Machine-learning estimates, not calculations

crystal, method, remark, ideal work of separation [J/m2]
TiC (100)/LaRu2 (110) interface, surrogate r²SCAN+rVV10, -, 3.1
I4/mmm Gd2BiO2(101) on P-1 CaGe2O5(010), surrogate r²SCAN+rVV10, this method failed a lab check: work of separation, 1.12
V3B2 (201)/Y2C3 (110) interface, surrogate r²SCAN+rVV10, -, 2.91
MgPd (110)/LaRh (010) interface, surrogate r²SCAN+rVV10, -, 1.7
Nb3Si (110)/ScSi (001) interface, surrogate r²SCAN+rVV10, -, 3.57
Pd (111)/KCl (110) stack, surrogate r²SCAN+rVV10, this method failed a lab check: a work of adhesion's change between two substrates, 0.65
bcc W (100)/RbHoSe2 (10-14) interface, surrogate r²SCAN+rVV10, this method failed a lab check: work of separation, 1.44
MoP (10-10)/Ti (10-10) interface, surrogate r²SCAN+rVV10, -, 4.67
CoSi (111)/RbCaF3 (100) interface, surrogate r²SCAN+rVV10, this method failed a lab check: work of separation, 0.88
LuIr2 (111)/CoSn2 (110) interface, surrogate r²SCAN+rVV10, -, 3.34
Pm-3m MgAg(110) on I-42m Cu2ZnGeS4(110), surrogate r²SCAN+rVV10, this method failed a lab check: work of separation, 0.9
Bi4Se3 (0001)/RbDyO2 (10-14) interface, surrogate r²SCAN+rVV10, this method failed a lab check: work of separation, 0.43
Os (0001)/CeO2 (110) stack, surrogate r²SCAN+rVV10, this method failed a lab check: a work of adhesion's change between two substrates, 1.72
YCu5 (0001)/In2Ge2O7 (010) interface, surrogate r²SCAN+rVV10, this method failed a lab check: work of separation, 2.66
Cu (100)/K2PtCl4 (201) interface, surrogate r²SCAN+rVV10, this method failed a lab check: work of separation, 0.43
ScSe (100)/CoGa3 (100) interface, surrogate r²SCAN+rVV10, -, 1.39
NdPO4 (001)/cubic ZrO2 (111) interface, surrogate r²SCAN+rVV10, -, 1.18
V3Sn (100)/Al4C3 (0001) interface, surrogate r²SCAN+rVV10, this method failed a lab check: work of separation, 1.89
InP (110)/BaMgF4 (010) interface, surrogate r²SCAN+rVV10, -, 0.65
Be (0001)/PbWO4 (001) stack, surrogate r²SCAN+rVV10, this method failed a lab check: a work of adhesion's change between two substrates, 0.64
Cmcm TiSi2(010) on P63/mmc Nb2AlC(0001), surrogate r²SCAN+rVV10, -, 4.63
InTe (100)/Ag (100) interface, surrogate r²SCAN+rVV10, -, 1.13
Fm-3m Cu(110) on R-3m SrCN2(11-20), surrogate r²SCAN+rVV10, this method failed a lab check: work of separation, 0.96
Ga (111)/SrZnO2 (001) interface, surrogate r²SCAN+rVV10, this method failed a lab check: work of separation, 1.47
Pd2Si (0001)/V2O5 (001) interface, surrogate r²SCAN+rVV10, this method failed a lab check: work of separation, 1.17
Cu3Au (100)/CuS2 (100) interface, surrogate r²SCAN+rVV10, -, 1.9
Al5C3N (0001)/Li2O (111) interface, surrogate r²SCAN+rVV10, -, 1.67
Y4C5 (010)/PtSn (10-11) interface, surrogate r²SCAN+rVV10, -, 2.97
Cmcm CaPtO3(110) on Fm-3m PbS(110), surrogate r²SCAN+rVV10, -, 1.18
I4/mmm Ba2PbO4(110) on Fm-3m BaS(100), surrogate r²SCAN+rVV10, -, 0.77
Ru2B3 (10-10)/CrO2 (100) interface, surrogate r²SCAN+rVV10, -, 2.69
Ra (110)/V2O5 (001) interface, surrogate r²SCAN+rVV10, this method failed a lab check: work of separation, 3.43